Properties predicted by machine learning for possibly hypothetical materials

ML-r2SCAN+rVV10 with HSE06 band edges run on V4Co5Sb5 (I-4), In on Co's site (remark: further charges may be stable) finished: E(0/+) - E_VBM = 0.73 eV
ML-r2SCAN+rVV10 with HSE06 band edges run on RbAgSe4 (P212121), F on Se's site (remark: further charges may be stable) finished: E(0/+) - E_VBM = 0.46 eV
ML-DFT-HSE06 run on BaSrMg10O12 (C2/m), O vacancy (remark: further charges may be stable) finished: E(0/+) - E_VBM = 3.69 eV
ML-DD-RSH-CAM run on Dy3CuGeSe7 (P63), point defect Zr_Dy (remark: further charges may be stable; 4f levels left out) finished: E(0/+) - E_VBM = 1.79 eV
ML-r2SCAN with HSE06 band edges run on C12H9InO6 (Pmc21), point defect V_O (remark: further charges may be stable) finished: E(0/+) - E_VBM = 1.39 eV
ML-DFT-HSE06 run on Cs10Se4O13 (Cm), point defect Ca_Cs (remark: further charges may be stable) finished: E(0/+) - E_VBM = 3.37 eV
ML-r2SCAN with HSE06 band edges run on CrVO4-type InVO4, point defect F_O (remark: further charges may be stable) finished: E(0/+) - E_VBM = 3.08 eV
ML-DD-RSH-CAM run on BaO2 (I4/mmm), C on O's site (remark: further charges may be stable) finished: E(0/+) - E_VBM = 2.38 eV
ML-DFT-HSE06 run on Ca4Nb2O9 (P21/c), Sm on Ca's site (remark: further charges may be stable; 4f levels left out) finished: E(0/+) - E_VBM = 4.46 eV
ML-DFT-HSE06 run on scandium indium telluride ScInTe3 (Cmc21), point defect V_Sc (remark: further charges may be stable) finished: E(0/+) - E_VBM = 0.18 eV
ML-r2SCAN with HSE06 band edges run on MgCdSi2P4 (I-4), point defect Al_Mg (remark: further charges may be stable) finished: E(0/+) - E_VBM = 2.10 eV
ML-DFT-HSE06 run on silver lanthanum fluoride AgLa3F10 (Fm-3m), point defect V_F (remark: further charges may be stable) finished: E(0/+) - E_VBM = 4.36 eV
ML-DFT-HSE06 run on calcium magnesium tin nitride Ca4MgSn2N6 (Fddd), vanadium substituting for magnesium (remark: further charges may be stable) finished: E(0/+) - E_VBM = 1.67 eV
ML-r2SCAN+rVV10 with HSE06 band edges run on GeW18S35 (P21/c), point defect S_Ge (remark: further charges may be stable) finished: E(0/+) - E_VBM = 0.11 eV
ML-DFT-HSE06 run on ZnTaO3F (P-1), In on Zn's site (remark: further charges may be stable) finished: E(0/+) - E_VBM = 4.81 eV
ML-DFT-HSE06 run on potassium calcium fluoride KCaF3 (Pm-3m), point defect V_F (remark: further charges may be stable) finished: E(0/+) - E_VBM = 6.91 eV